{"compound": "Y6GeSi2Se3", "space_group": "C2/m", "method": "ML-DFT-r2SCAN", "shear modulus of elasticity [GPa]": 47.0}
{"compound": "BaSrGeS4", "space_group": "P21/m", "method": "ML-r2SCAN+rVV10", "shear modulus of elasticity [GPa]": 16.4}
{"compound": "ordered LaMg1.5Zn4.5Ge3", "space_group": "Pmmm", "method": "ML-DFT-r2SCAN", "shear modulus of elasticity [GPa]": 36.9}
{"compound": "Sn3B4O9", "space_group": "P21/c", "method": "ML-DFT-r2SCAN", "shear modulus of elasticity [GPa]": 19.8}
{"compound": "Mg3AuGa3Ge2", "space_group": "P-62m", "method": "ML-DFT-r2SCAN", "shear modulus of elasticity [GPa]": 28.2}
{"compound": "LaIr2Al10", "space_group": "R3", "method": "ML-DFT-r2SCAN", "shear modulus of elasticity [GPa]": 73}
{"compound": "Cs6Zn2SbAsSe2", "space_group": "R3m", "method": "ML-DFT-r2SCAN", "shear modulus of elasticity [GPa]": 5.9}
{"compound": "LiScPdSn", "space_group": "F-43m", "method": "ML-r2SCAN+rVV10", "shear modulus of elasticity [GPa]": 55}